Surrogate-model predictions for possibly hypothetical materials (not calculations)

| Crystal | Symmetry | Functional | Result |
|---|---|---|---|
| monoclinic NaAgAl$_2$O$_4$ | Pc | ML-r2SCAN meta-GGA | low-frequency dielectric constant 7 |
| TaRh$_3$/F-terminated diamond (001) | - | ML-r2SCAN meta-GGA | interfacial energy per unit area (γ$_{int}$) -1.6 J m-2 |